Properties predicted by machine learning for possibly hypothetical materials (not calculations)

When YMgCl$_5$ (space group C2/c) is calculated with ML-HSE06, the estimated band gap is 5.7 eV.

When LaGaSe$_3$ (space group P6$_3$/mmc) is calculated with ML-HSE06, the estimated band gap is 0.2 eV.

We ran ML-HSE06 on LiAsTe2 (space group C2/m) and found that its estimated band gap is 0.6 eV.

When AgCuMoS$_3$ (space group Cc) is calculated with ML-HSE06, the estimated band gap is 1.2 eV.

When B$_2$O$_3$NH$_3$ (space group R3) is calculated with ML-HSE06, the estimated band gap is 7.1 eV.

We ran ML-GW (G₀W₀@r²SCAN) on C$_4$H$_7$K$_3$O$_{12}$P$_2$ (space group P$\bar{1}$) and found that its estimated band gap is 8.9 eV.

When LiAl$_2$SbTe$_2$ (space group I$\bar{4}$m2) is calculated with ML-GW (G₀W₀@r²SCAN), the estimated band gap is 2.6 eV.

We ran ML-HSE06 on Al4SnGe3F28 (space group P1) and found that its estimated band gap is 7.1 eV.

When CsAlSn2F8 (space group P-1) is calculated with ML-HSE06, the estimated band gap is 4.9 eV.

We ran ML-QSGW on Mg$_2$TiSiN$_4$ (space group Pmn2$_1$) and found that its estimated band gap is 5.3 eV.

We ran ML-HSE06 on Ge$_9$F$_{16}$O (space group P3$_1$) and found that its estimated band gap is 5.0 eV.

We ran ML-HSE06 on PbSnGe$_2$S$_4$ (space group Cm) and found that its estimated band gap is 1.4 eV.

When TlGa7As8Se32 (space group P-4) is calculated with ML-HSE06+D3, the estimated band gap is 1.7 eV.

When Sn6TeSe2S3 (space group C2/m) is calculated with ML-HSE06, the estimated band gap is 0.0 eV.

When AlZnCo$_2$GeRh (space group P$\bar{6}$m2) is calculated with ML-HSE06, the estimated band gap is 0.0 eV.

We ran ML-HSE06 on MgScAlSiH4 (space group P1) and found that its estimated band gap is 0.9 eV.

When A-site-ordered perovskite Cu$_3$Mn$_4$ThO$_{12}$ is calculated with ML-HSE06, the estimated band gap is 0.0 eV.

When Sb$_3$RuO$_8$F$_4$ (space group R3m) is calculated with ML-HSE06, the estimated band gap is 2.4 eV.

We ran ML-DD-r²SCANH with spin-orbit coupling on LiYMgWN4 (space group P21/c) and found that its estimated band gap is 4.3 eV.

We ran ML-evGW0 on MgBeCd$_2$Si$_2$Sn$_2$As$_8$ (space group P2$_1$/c) and found that its estimated band gap is 1.4 eV.

When Sn(YF$_4$)$_2$ (space group P4/nnc) is calculated with ML-HSE06+D3, the estimated band gap is 5.6 eV.

We ran ML-HSE06 on SrScSiLaO$_6$ (space group R$\bar{3}$) and found that its estimated band gap is 5.9 eV.

When DyMg$_2$Cr$_3$Se$_4$S$_4$ (space group P$\bar{1}$) is calculated with ML-HSE06 (remark: 4f levels left out), the estimated band gap is 1.8 eV.

We ran ML-HSE06 on SO$_3$ (space group Pm$\bar{3}$m) and found that its estimated band gap is 3.1 eV.